Values estimated by a neural network for known or invented materials

ML-r²SCAN predicts that the (100) surface of CTeAt2 [C2/c] has an ionization energy of 5.4 eV.

ML-r2SCAN+rVV10 predicts that GaB3N4(102) surface [No. 121] has an ionization energy of 6.2 eV.

ML-r2SCAN+rVV10 predicts that the (001) surface of SiTe2 [P21/c] has an ionization energy of 5.3 eV.

ML-r2SCAN+rVV10 predicts that Ni3SnSe2O3(11-3) surface [No. 15] has an ionization energy of 5.4 eV.

ML-r²SCAN gives the (110) surface of Sr3N2O8 [C2/c] an ionization energy of 5.5 eV.

ML-r²SCAN predicts that InOI(100) surface [No. 88] has an ionization energy of 6.3 eV.

ML-r²SCAN gives Ba3RuO6(111) surface [No. 14] an ionization energy of 4.5 eV.

ML-r²SCAN gives the (010) surface of Sr5O4Te [Cmmm] an ionization energy of 4.1 eV.

ML-r²SCAN predicts that Sr2YTaO6(111) surface [No. 15] has an ionization energy of 5.5 eV.

ML-r²SCAN predicts that Eu2O2S(100) surface [No. 15] has an ionization energy of 5.0 eV.

ML-r²SCAN predicts that the (201) surface of KMgBeSi4As7 [P-4] has an ionization energy of 4.6 eV.

ML-r2SCAN+rVV10 predicts that HoPS4(100) surface [No. 141] (remark: 4f levels left out) has an ionization energy of 6.6 eV.

ML-r²SCAN predicts that LiCs2CrF6(01-12) surface [No. 166] has an ionization energy of 4.4 eV.

ML-r2SCAN+rVV10 gives the (112) surface of Ga2AsP [P-4m2] an ionization energy of 5.4 eV.

ML-r²SCAN predicts that Li2CePuS4(201) surface [No. 10] has an ionization energy of 3.8 eV.

ML-r²SCAN predicts that AgZn2InS4(102) surface [No. 121] has an ionization energy of 6.0 eV.

ML-r²SCAN gives the (131) surface of Hf2TiO6 [Fddd] an ionization energy of 7.2 eV.

ML-r2SCAN+rVV10 gives CdSe(0001) surface [No. 186] an ionization energy of 5.9 eV.

ML-r2SCAN+rVV10 predicts that NbOF3(100) surface [No. 28] has an ionization energy of 9.9 eV.

ML-r2SCAN+rVV10 predicts that Li5WO4F(110) surface [No. 36] has an ionization energy of 2.9 eV.

ML-r²SCAN predicts that Gd2MoO6(116) surface [No. 142] has an ionization energy of 6.3 eV.

ML-r²SCAN gives K6Ba2Sr4Hg3Sb8(100) surface [No. 2] an ionization energy of 2.7 eV.

ML-r²SCAN gives the (011) surface of Rb2ZrO3 [Pnma] an ionization energy of 3.4 eV.

ML-r2SCAN+U+rVV10 gives GdYV2O8(114) surface [No. 119] an ionization energy of 7.4 eV.

ML-r2SCAN+rVV10 gives SnV2I6(0001) surface [No. 160] an ionization energy of 5.2 eV.

ML-r²SCAN predicts that La2AgP2O(001) surface [No. 12] has an ionization energy of 3.4 eV.

ML-r²SCAN gives the (31-2) surface of NaAu2La2InO6 [C2/m] an ionization energy of 4.7 eV.

ML-r2SCAN+rVV10 predicts that the (100) surface of Ba3PbSe4 [I4/mmm] has an ionization energy of 4.3 eV.

ML-r²SCAN predicts that InZn2Si2Sb5(20-1) surface [No. 5] has an ionization energy of 4.7 eV.

ML-r²SCAN predicts that LaTiNbO6(10-10) surface [No. 149] has an ionization energy of 7.4 eV.

ML-r²SCAN predicts that CaPtO3(0001) surface [No. 148] has an ionization energy of 3.1 eV.

ML-r²SCAN predicts that Sm6Si4C2O21(110) surface [No. 12] (remark: 4f levels left out) has an ionization energy of 6.4 eV.